InCuZr4N2 (No. 187) | ML-r2SCAN | bulk modulus 148 GPa
film of trigonal La2O3(0001) on cubic SnTe(111) | ML-r²SCAN+rVV10 with HSE06 band edges | valence offset (film less substrate) -3.09 eV
Ba11H16N2O4S (P21) | ML-HSE06 | estimated band gap 3.71 eV
VLa3O7(11-20) slab (No. 160), from the bulk band edges | ML-HSE06 | ionization energy 5.55 eV